Estimated by a model fitted to DFT

rhenium(0001) on top of Ta-terminated tantalum nitride (0001) (ε-TaN type) by ML-r2SCAN+rVV10 (remark: this method has passed no lab check, and failed one on pairs that react) => work of separation 6.02 J/m2
magnesium(0001) on top of TiAl-terminated antiperovskite-structured Ti<sub>3</sub>AlN(111) by ML-r2SCAN+rVV10 (remark: this method has passed no lab check, and failed one on pairs that react) => work of separation 2.19 J/m2
silica(10-10) [P3<sub>2</sub>21] grown on magnesium titanate (01-12) [R-3] by ML-r2SCAN+rVV10 => work of separation 3.85 J/m2
YbHg(100) [Pm-3m] grown on molybdenum ditelluride (0001) [P6<sub>3</sub>/mmc] by ML-r2SCAN+rVV10 (remark: this method failed a lab check: work of separation) => work of separation 1.24 J/m2